{"formula": "MoB2 (10-14)/LaSe (100)", "xc": "ML-r2SCAN+rVV10", "remark": "this method failed a lab check", "work of separation [J/m²]": 1.97}
{"formula": "hexagonal NbN (10-10)/Au (110), lattice match 3", "xc": "ML-r2SCAN+rVV10", "remark": "this method failed a lab check", "work of separation [J/m²]": 1.46}
{"formula": "Fd-3m TiW(111) [bcc (111)] on R3c BiFeO3(11-20)", "xc": "ML-r2SCAN+rVV10", "remark": "this method failed a lab check", "work of separation [J/m²]": 4.52}
{"formula": "CaMg2As2 (10-11)/MnAs (10-10)", "xc": "ML-r2SCAN+rVV10", "remark": "this method failed a lab check", "work of separation [J/m²]": 0.66}
{"formula": "I4/mcm W5Si3(100) on P213 CoSi(110)", "xc": "ML-r2SCAN+rVV10", "remark": "this method failed a lab check", "work of separation [J/m²]": 3.26}
{"formula": "NiB (010)/SrTa4O11 (10-12)", "xc": "ML-r2SCAN+rVV10", "remark": "this method failed a lab check", "work of separation [J/m²]": 1.04}
{"formula": "Fm-3m MnSe(100) on Pnma Sb2Se3(100)", "xc": "ML-r2SCAN+rVV10", "remark": "this method failed a lab check", "work of separation [J/m²]": 0.35}
{"formula": "YbHg (110)/Zn2V2O7 (110)", "xc": "ML-r2SCAN+rVV10", "remark": "this method failed a lab check", "work of separation [J/m²]": 2.19}
{"formula": "PtS2 (0001)/HfS2 (0001)", "xc": "ML-r2SCAN+rVV10", "remark": "this method failed a lab check", "work of separation [J/m²]": 0.29}
{"formula": "Pnma GeSe(100) on F-43m ZnS(111)A", "xc": "ML-r2SCAN+rVV10", "remark": "this method failed a lab check", "work of separation [J/m²]": 0.51}
{"formula": "Al (111)/MgSb2O6 (101)", "xc": "ML-r2SCAN+rVV10", "remark": "this method failed a lab check", "work of separation [J/m²]": 2.71}
{"formula": "TiAl (101)/CaF2 (111)", "xc": "ML-r2SCAN+rVV10", "remark": "this method failed a lab check", "work of separation [J/m²]": 0.64}
{"formula": "TmMg (100)/Hf (0001)", "xc": "ML-r2SCAN+rVV10", "remark": "this method failed a lab check", "work of separation [J/m²]": 2.69}
{"formula": "RbN3 (101)/Li2O (111)", "xc": "ML-r2SCAN+rVV10", "remark": "this method failed a lab check", "work of separation [J/m²]": 0.32}
{"formula": "NaI (100)/Pr2O2Te (102)", "xc": "ML-r2SCAN+rVV10", "remark": "this method failed a lab check", "work of separation [J/m²]": 0.57}
{"formula": "YBO3 (100)/Cu (100), lattice match 4", "xc": "ML-r2SCAN+rVV10", "remark": "this method failed a lab check", "work of separation [J/m²]": 1.25}